# Values estimated by a neural network for materials that may not exist

| crystal | symmetry | functional | bulk elastic modulus [GPa] |
|---|---|---|---|
| monoclinic PtCrB2 | C2/m | ML-r2SCAN+rVV10 | 216 |